Properties predicted by machine learning for materials that may not exist.

[ML-r²SCAN] monoclinic Pt3SnLa5 (P2/m, no. 10): predicted E_gap = 0.0 eV
[ML-DD-RSH-CAM] monoclinic La4N2Se3 (C2/c, no. 15), N_i center (remark: further charges may be stable): (-/0) CTL above the VBM = 1.8 eV
[ML-r2SCAN with HSE06 band edges] monoclinic PrInO3 (C2/c, no. 15), Mg_Pr center, in the growth environment that most promotes this defect (remark: further charges may be stable): ΔHf (EF = E_VBM + Eg/2) = 1.5 eV
[ML-r²SCAN] tetragonal LaAgTiO4 (P4/nmm, no. 129), neutral Va_Ag center, at the Ag-rich extreme: defect formation energy = 0.6 eV
[ML-r2SCAN with HSE06 band edges] Ag2O (Pn-3m), Cd on Ag's site, in the growth that favours it most (remark: further charges may be stable): ΔHf (EF = E_VBM + Eg/2) = 1.0 eV
[ML-r2SCAN+rVV10 with HSE06 band edges] RuAl (110)/1L InSe junction (remark: this method failed a lab check): electron injection barrier = 0.8 eV
[ML-r2SCAN with hybrid band edges] a-Ga0.9Tm0.1O0.91N0.39 on a GaN substrate (remark: a learned potential made the glass; this method failed a lab check; 4f levels left out): conduction-band offset ΔEc (Ga0.9Tm0.1O0.91N0.39 minus GaN) = 0.2 eV
[ML-r2SCAN with HSE06 band edges] V3Pt on 4H-SiC(0001) (remark: this method failed a lab check): electron injection barrier = 1.1 eV
[ML-r2SCAN+rVV10] orthorhombic SiSeS (I212121, no. 24), (110) slab: ionization potential = 6.2 eV
[ML-r²SCAN] tetragonal Ca2CoAuN (P4/mmm, no. 123), (001) slab: WF = 3.4 eV
[ML-HSE06] orthorhombic GaAlSe3 (Cmc21, no. 36): electronic part of the relative permittivity (εel) = 6.5
[ML-r2SCAN+rVV10 with HSE06 band edges] CaMg2Sb2 (0001) covered by Cu6Sn5 (110) (remark: this method failed a lab check): electron injection barrier = 0.8 eV
[ML-r2SCAN on a learned potential's paths] tetragonal Sc4NbRu5 (P4/mmm, no. 123), Sc diffusion via vacancies, path: the easiest: migration barrier = 1.3 eV
[ML-r2SCAN with HSE06 band edges] Lu4Al2O9 (P21/c), O vacancy (remark: further charges may be stable): (0/+) CTL above the VBM = 4.4 eV
[ML-RPBE] Sc2S5 (Fmmm), (010) surface: DFT-RPBE adsorption energy E_ads of O = 1.3 eV
[ML-r2SCAN+U] La2Ni(SO4)2(TeO3)2 (P-1): B0 = 48 GPa
[ML-HSE06 with spin-orbit coupling] hexagonal Mg2Tl12ZnO9 (P-6m2, no. 187): predicted E_gap = 1.0 eV
[ML-PBEsol] Li5Sn6 (P4/mmm): formation enthalpy = -0.3 eV atom⁻¹
[ML-RPBE] rhombohedral Mg3Ge6Bi2Te6Se15 (R-3m, no. 166), (0001) slab: DFT-RPBE adsorption energy E_ads of N = 2.1 eV
[ML-r²SCAN] orthorhombic La6ScZn5 (Cmmm, no. 65): formation enthalpy = -0.2 eV atom⁻¹
[ML-r²SCAN] amorphous Ta75Sr25 oxide (remark: a learned potential made the glass): dielectric constant κ (static) = 17
[ML-r2SCAN+rVV10 with HSE06 band edges] monoclinic Ba2TiS4 (P21/m, no. 11), Va_Ti center (remark: further charges may be stable): (-/0) CTL above the VBM = 2.3 eV
[ML-r2SCAN+rVV10 with HSE06 band edges] TiO2 (100) [P42/mnm] covered by RuB2 (001) (remark: this method failed a lab check): electron injection barrier = 0.5 eV
[ML-r2SCAN+rVV10] CoSi (110) grown on Mo2C (111) (remark: this method failed a lab check): ideal work of separation (W_sep) = 3.9 J/m2
[ML-r2SCAN+rVV10] HoRh (110) grown on SrCaSn (001) (remark: this method failed a lab check): ideal work of separation (W_sep) = 1.5 J/m2
[ML-r2SCAN+rVV10] Rh (001) deposited on RuSi (110) (caesium chloride structure) (remark: this method failed a lab check): separation work = 4.9 J/m2
[ML-HSE06] orthorhombic Ba4As2S (Pbam, no. 55): predicted E_gap = 1.2 eV
[ML-r2SCAN+rVV10 with HSE06 band edges] RbAlF4 (001)/La2Si2O7 (011): valence-band edge of RbAlF4 above that of La2Si2O7 = -3.1 eV
[ML-HSE06 with spin–orbit coupling] Hg0.6875Cd0.3125Te/Cd0.125Mg0.875Te interface, (001) orientation, at the in-plane lattice constant of CdTe (remark: this method failed a lab check): conduction-band edge of Cd0.125Mg0.875Te above that of Hg0.6875Cd0.3125Te = 1.6 eV
[ML-r2SCAN+U] LiCa2Y2Si5O14(OH) (P-1): B0 = 100 GPa
[ML-r2SCAN with HSE06's shift] amorphous Al0.78Ge0.22O1.61 (remark: a learned potential made the glass; this method failed a lab check): predicted optical band gap Eg from the Tauc plot = 4.8 eV
[ML-r²SCAN] InPa3P4 (R-3m): formation enthalpy = -1.1 eV atom⁻¹